{"compound": "Rh (100)/tetragonal SrF2 (100) interface", "method": "ML-r2SCAN+rVV10 with HSE06 band edges", "remark": "this method failed a lab check", "n-type Schottky barrier [eV]": 3.36}
{"compound": "NbB (010)/tetragonal BaTiO3 (110) interface", "method": "ML-r2SCAN+rVV10 with HSE06 band edges", "remark": "this method failed a lab check", "n-type Schottky barrier [eV]": 0.05}